Crystal & Space group & System & Theory & Median phonon lifetime (heat-carrying modes) [ps] \\
\hline
Zr$_{3}$CO$_{4}$ & R$\bar{3}$m, No. 166 & at 300 K & ML-r²SCAN & 6.9 \\
Bi2Pb4Se2O13 & Cc & at 300 K & ML-r²SCAN+U & 3.86 \\
ZnSiSbP & I212121 & at 300 K & ML-r²SCAN & 93 \\
Nb$_{2}$Te$_{5}$PSe$_{5}$ & P2$_{1}$2$_{1}$2, No. 18 & at 300 K & ML-r²SCAN+rVV10 & 21.5 \\
GaFeCr2O6 & R3 & at 300 K & ML-r²SCAN+U & 17.9 \\
BaCa2P2 & P-3m1 & at 300 K & ML-r²SCAN+rVV10 & 16.5 \\
SrInAlS4 & P4/nbm & at 300 K & ML-r²SCAN+rVV10 & 11.3 \\
BaMg$_{3}$Te$_{4}$ & P$\bar{4}$3m, No. 215 & at 300 K & ML-r²SCAN+rVV10 & 11.7 \\
PdHg$_{3}$Zn$_{8}$Mg$_{8}$S$_{20}$ & P$\bar{3}$m1, No. 164 & at 300 K & ML-r²SCAN+rVV10 & 7.2 \\
SnAsSe & Pnna & at 300 K & ML-r²SCAN+rVV10 & 25.2 \\
Al$_{2}$Se$_{2}$S & C2/m, No. 12 & at 300 K & ML-r²SCAN+rVV10 & 13.5 \\
ordered TmSbTe$_{1.5}$S$_{1.5}$ & R3m, No. 160 & at 300 K & ML-r²SCAN+rVV10 & 11.5 \\